Surrogate-model predictions

formula	system	method	binding energy of the +1 complex [eV]
monoclinic HfO2	Ba_Hf-Ni_i complex	ML-estimated HSE06	1.49